amorphous P0.7Al0.3O2.2 on monolayer MoS2 by ML-r2SCAN with hybrid band edges (remark: a learned potential made the glass; this method failed a lab check) → conduction-band offset (P₀.₇Al₀.₃O₂.₂ minus MoS₂) 2.95 eV
BaSnTeO6 (P312) by ML-r²SCAN → static relative permittivity 9.2
KCu4Sb2 (R-3m), (11-20) surface by ML-r²SCAN → work function 3.92 eV
CaAs₂O₆(0 1 0) surface (C2/c), from the bulk band edges by ML-r²SCAN → ionization energy 8.87 eV
Rb₂TiO₅ (C2/c) by ML-r2SCAN+U → E_f -1.95 eV/atom
LuClF₄(1 0 1) surface (P2₁/c) by ML-r²SCAN → ionization energy 8.26 eV
amorphous Sb11As8Te46Ge35 by ML-r2SCAN+rVV10 (remark: a learned potential made the glass) → mass density (ρ) 5.53 g/cm3
Mg₉Zn₁₀Ag₂Pt₃ (C2) by ML-r²SCAN → E_f -0.34 eV/atom
AgInSe₂ (R3̄) by ML-r2SCANh → estimated band gap 0.91 eV
LiVSe₂(1 1 1) surface (I4̄2d) by ML-r²SCAN → C adsorption energy (r2SCAN) 3.85 eV
IrAgIn₄(1 0 1) surface (I4/mcm) by ML-RPBE → H adsorption energy (RPBE) -0.18 eV
CaCuInP₂ (C2/m) by ML-r²SCAN → E_f -0.66 eV/atom
Y₃CdO₂ (C2/m) by ML-r²SCAN → B0 89 GPa
CaLaMn₃InO₁₀ (P3̄1c) by ML-r2SCAN+U → G 89 GPa
Pd₃Sn(100)/Ba₃P₂O₈(0001) by ML-r2SCAN+rVV10 with HSE06 band edges (remark: this method failed a lab check) → n-type SBH 4.44 eV
ordered Sc₂Sn₀.₇₅Ge₀.₂₅O₄ (C2/c) by ML-r²SCAN → isotropic average of the lattice thermal conductivity tensor at 300 K without isotopic disorder (phonon Boltzmann equation, r2SCAN meta-GGA) 4.2 W/(m·K)
Ba3Si2B6S16 (P-1), neutral B vacancy, B-rich by ML-r²SCAN → defect formation enthalpy ΔHf 2.94 eV
RbNaMnTe2 (Ibam) by ML-HSE06 → estimated band gap 3.05 eV
HfSnO₄(0 1 0) surface (Pmn2₁) by ML-r2SCAN+U → ionization energy 7.91 eV
ordered In₀.₂₅Ga₀.₇₅Se₀.₅S₀.₅(3 1 0) surface (Ima2), from the bulk band edges by ML-HSE06 → ionization energy 5.91 eV
non-crystalline Nb-Al-Ga-P-O (cation ratio Nb:Al:Ga:P = 41:33:21:5) by ML-r2SCAN+rVV10 (remark: a learned potential made the glass) → mass density (ρ) 4.09 g/cm3
RbSnSc(1 1 0) surface (C222₁) by ML-r²SCAN → ionization energy 2.58 eV
BaPd₃Ag₂(0 2 1) surface (Cmmm) by ML-PBEsol → surface formation energy 1.15 J m-2
CaLaSe₂F (P4/nmm) by ML-r2SCAN+rVV10 → hole effective mass 1.38 mₑ
In3S2 (R-3m) by ML-r²SCAN → B0 38.6 GPa
Ta₂O₅ (C2/c), point defect F_O by ML-r2SCAN with HSE06 band edges (remark: further charges may be stable) → ε(+1/0) − Ev 4.33 eV
amorphous La96Mo4 oxide by ML-r2SCAN with HSE06's shift (remark: a learned potential made the glass; this method failed a lab check) → estimated Tauc band gap 4.28 eV
Fe₈Sb₂O₁₅ (R32) by ML-r²SCAN → B0 49.1 GPa
SrLaRu2O6 (I-42m) by ML-HSE06 → estimated band gap 0.00 eV
Pt₂Si(112)/ZnSb₂O₆(101) by ML-r2SCAN+rVV10 with HSE06 band edges (remark: this method failed a lab check) → n-type SBH 0.06 eV
CuScO₂(O₂) (Cm), (1 1 1) surface plane by an ML model of the study of adsorption in HSE06+D4 (starting from r2SCAN+rVV10's structures) → ΔE_ads of S (HSE06-D4) -0.37 eV
Li₂CdSiS₄ (I4̄), point defect Si_S by ML-r2SCAN with HSE06 band edges (remark: further charges may be stable) → ε(+1/0) − Ev 1.74 eV